{"formula": "Ac2Te3Mo6Se5S6", "sg": "P3m1", "case": "T = 300 K", "xc": "ML-r2SCAN+rVV10", "isotopically pure lattice thermal conductivity [W/(m K)]": 7.9}